Neural-network predictions for known or invented materials (not calculations).

ML-DFT-r2SCAN run on triclinic CaInO(AsO4) (P-1, triclinic) finished: hole Frohlich coupling = 6.5
ML-DFT-r2SCAN run on triclinic Ba2Tm2Ti3PtO13 (P-1, triclinic) finished: hole Frohlich coupling = 5.8
ML-DFT-r2SCAN run on Sr2VN3 (C2/c) finished: hole Frohlich coupling = 2.50
ML-r2SCAN+rVV10 and r2SCAN run on GaAg3Bi2Te3Se3 (P63mc) finished: hole Frohlich coupling = 0.97
ML-DFT-r2SCAN run on K3Rb3C2F14 (P21) finished: hole Frohlich coupling = 30.8
ML-DFT-r2SCAN run on tetragonal HfSnO4 (I-4m2, tetragonal) finished: hole Frohlich coupling = 4.2
ML-r2SCAN+rVV10 and r2SCAN run on orthorhombic KAlSiSe4 (I222, orthorhombic) finished: hole Frohlich coupling = 2.50
ML-DFT-r2SCAN run on monoclinic Ca2MgB12O21 (Pm, monoclinic) finished: hole Frohlich coupling = 8.5
ML-DFT-r2SCAN run on orthorhombic PdSe2O5 (Pbcn, orthorhombic) finished: hole Frohlich coupling = 2.89
ML-r2SCAN+rVV10 and r2SCAN run on Si2Te3Se (Cm) finished: hole Frohlich coupling = 0.47
ML-r2SCAN+rVV10 and r2SCAN run on tetragonal Rb2NpS4 (I4/mmm, tetragonal) finished: hole Frohlich coupling = 2.10
ML-r2SCAN+rVV10 and r2SCAN run on monoclinic potassium hexachlorotellurate finished: hole Frohlich coupling = 5.7
ML-DFT-r2SCAN run on LiAgIO6 (P-1) finished: hole Frohlich coupling = 3.6
ML-r2SCAN+rVV10 and r2SCAN run on tetragonal Ca4As2O (I4/mmm, tetragonal) finished: hole Frohlich coupling = 1.76
ML-DFT-r2SCAN run on KPbON (Pca21) finished: hole Frohlich coupling = 2.90
ML-DFT-r2SCAN run on rhombohedral Ba2MgB6O12 (R-3, rhombohedral) finished: hole Frohlich coupling = 8.0
ML-DFT-r2SCAN run on triclinic Ga2Si4O11 (P1, triclinic) finished: hole Frohlich coupling = 8.3
ML-DFT-r2SCAN run on cubic SrZr3O4F6 (Fm-3m, cubic) finished: hole Frohlich coupling = 6.5
ML-DFT-r2SCAN run on Ba3SrPdO6 (R-3c) finished: hole Frohlich coupling = 3.6
ML-DFT-r2SCAN run on monoclinic MgAsGa (C2, monoclinic) finished: hole Frohlich coupling = 0.39
ML-DFT-r2SCAN run on orthorhombic LaMg4SiN5 (Pna21, orthorhombic) finished: hole Frohlich coupling = 2.83
ML-DFT-r2SCAN run on monoclinic NbON (niobium oxynitride) (P21/c, monoclinic) finished: hole Frohlich coupling = 1.17
ML-DFT-r2SCAN run on monoclinic Cu5InO4 (C2/c, monoclinic) finished: hole Frohlich coupling = 1.39
ML-DFT-r2SCAN run on trigonal Li2AcAlS4 (P3121, trigonal) finished: hole Frohlich coupling = 2.76